| Crystal | Symmetry | System | Functional | Remark | Result |
|---|---|---|---|---|---|
| junction between β-Al0.75In0.5Ga0.75O3 and β-Ga0.75Al1.25O3, pseudomorphic on β-Ga2O3(001) | - | - | an ML model of a dielectric-dependent hybrid + spin-orbit coupling | this method failed a lab check | barrier height for electrons going from β-Al0.75In0.5Ga0.75O3 to β-Al1.25Ga0.75O3 1.03 eV |
| Sr2RhSb2 (strontium rhodium antimonide) | #12 | (20-1) surface plane | ML-GGA-PBEsol | - | work function Φ 2.61 eV |
| amorphous Hf–Al–Zr–O (20.3 at.% Hf, 9.8 at.% Al, 4.9 at.% Zr and 65 at.% O) | - | - | ML-r²SCAN with HSE06's shift | a learned potential made the glass; this method failed a lab check | estimated Tauc gap 5.45 eV |
| Zr2Pd contact on AlAs(110) | - | - | ML-r²SCAN with HSE06 band edges | this method failed a lab check | electron barrier height 0.60 eV |